Surrogate-model predictions for materials that may not exist (not simulated directly)

With ML-DFT (r2SCAN), we obtain for the (10$\bar{1}$0) surface plane of hexagonal Li$_{2}$ZrN$_{2}$ (space group P6$_{3}$mc, no. 186) (from the bulk band edges) a VBM depth below vacuum of 3.21 eV.